A fitted model's guesses for real and hypothetical materials.

At the ML-r2SCAN level, Al$_{10}$Te$_6$As$_3$P$_3$ [P$\bar{1}$, no. 2] (T/K = 300) shows a lattice thermal conductivity κ$_l$ in the absence of isotopic disorder of 9.7 W/mK.
According to ML-r²SCAN+rVV10, Sc2MgSe4 [Pm-3m] (at 300 K) has a lattice thermal conductivity κ$_l$ in the absence of isotopic disorder of 7.6 W/mK.
According to ML-r2SCAN, cubic antiperovskite Li$_3$OI (T/K = 300) has a lattice thermal conductivity κ$_l$ in the absence of isotopic disorder of 4.2 W/mK.
According to ML-r2SCAN, CsY$_2$AgO$_4$ (cesium yttrium silver oxide) [P$\bar{3}$m1, no. 164] (temperature: 300) has a Tr(κ$_L$)/3 of the isotopically pure material at 300 K (BTE, r2SCAN functional) of 7.8 W/mK.